A fitted model's guesses for known or invented materials (not simulated directly).

ML-r2SCAN+rVV10 run on monolayer α-In2Se3 (tetrahedral In down) on Pb(110) finished: unrelaxed W_sep = 0.33 J/m2
ML-r2SCAN+rVV10 run on PtTe/1L-SnSe contact finished: unrelaxed W_sep = 0.42 J/m2
ML-r2SCAN+rVV10 run on Al(111)/1L-phosphorene contact finished: unrelaxed W_sep = 0.70 J/m2
ML-r2SCAN+rVV10 run on Sn(101)/1L-PtTe₂ contact finished: unrelaxed W_sep = 0.53 J/m2
ML-r2SCAN+rVV10 run on PtTe/1L-BiOBr contact finished: unrelaxed W_sep = 0.24 J/m2
ML-r2SCAN+rVV10 run on CuZn(110)/1L-arsenene contact finished: unrelaxed W_sep = 0.86 J/m2
ML-r2SCAN+rVV10 run on monolayer ZrS2 on PtTe finished: unrelaxed W_sep = 0.29 J/m2
ML-r2SCAN+rVV10 run on NiSi₂(111)/1L-MoSi₂N₄ contact finished: unrelaxed W_sep = 0.31 J/m2